Surrogate-model predictions for real and hypothetical materials

pyrite-type PtAs2, Se(As) defect | ML-r²SCAN with HSE06 band edges (remark: further charges may be stable) | (+1/0) donor level above the valence band: 0.58 eV